Properties predicted by machine learning for real and hypothetical materials (not simulated directly):

Im-3m Mo(100) on P-3m1 Pr2O3(0001) / ML-r²SCAN+rVV10 (remark: this method failed a lab check) / work of separation per unit area 1.9 J m⁻²
Pm-3m KMgF3(110) on Fm-3m PbSe(100) / ML-r²SCAN+rVV10 (remark: this method failed a lab check) / work of separation per unit area 0.3 J m⁻²